This document contains no calculations or measurements, only machine-learned estimates of what each named method would give. Some random noise has been added.

Surrogate r2SCAN predicts the work of separation (relaxed, with the impurity staying on whichever surface gives the lower energy) for the Ru(0001)/BaO-ended cubic perovskite-type BaSnO3(001) interface with 0.47 ML of Zr (remark: not checked against measurements) to be 1.66 J/m².
For the Cu(001)/RuB2(110) (ruthenium diboride structure) interface with Cr at 0.57 monolayer coverage (remark: this method has passed no lab check, and failed one on pairs that react), we find the surrogate r2SCAN+rVV10 separation energy per unit area (after relaxation, impurity kept on the side that minimizes the energy) to be 4.1 J/m2.
Q: What is the surrogate r2SCAN film-substrate work of separation (including relaxation, with the impurity remaining on the surface where it is more stable) for B-ended aluminium diboride-type NbB2(0001) coated with Cu(111), with 0.38 ML of C at the boundary (remark: not checked against measurements)? A: 1.5 J/m2.
For an overlayer of Ni(111) on Hf-ended orthorhombic perovskite-type SrHfO3(010) with 5.0 atoms of S per square nanometre at the buried interface (remark: not checked against measurements), surrogate r2SCAN gives the work of separation (relaxed separated slabs minus the joined interface, per unit area, with the impurity on its preferred side) as about 0.3 J/m².
Next is Rh(111) on LaPO4(010) (monazite structure) with F at a dose of 4.6e14 cm^-2 where the two meet (remark: not checked against measurements), where surrogate r2SCAN puts the separation energy per unit area (after relaxation, impurity kept on the side that minimizes the energy) at 0.7 J/m2.
We report the surrogate r2SCAN relaxed adhesion energy (work per area to split the interface, minimized over which surface keeps the impurity) for Ag(111) on NiSi2(111) (fluorite structure) with 3/4 ML of B between them (remark: not checked against measurements) as 1.41 J/m².
The surrogate r2SCAN+rVV10 value of the film-substrate work of separation (including relaxation, with the impurity remaining on the surface where it is more stable) for Cu3Au(111)/IrO2(110) (rutile structure) with an amount of C equivalent to 1/4 ML between film and substrate (remark: this method has passed no lab check, and failed one on pairs that react) is 2.2 J/m2.
For a system consisting of rutile-type GeO2(100) coated with Ag(001), with Cl at a coverage of 1/3 ML at the boundary (remark: not checked against measurements), the surrogate r2SCAN relaxed work of adhesion is 0.18 J/m².
For the work of separation (relaxed separated slabs minus the joined interface, per unit area, with the impurity on its preferred side) for WC-ended W2C(110) (ζ-Fe2N structure) covered first with F at a dose of 1.1e15 cm^-2 and then with W(110) (remark: this method has passed no lab check, and failed one on pairs that react), the surrogate r2SCAN+rVV10 value is 1.40 J/m².
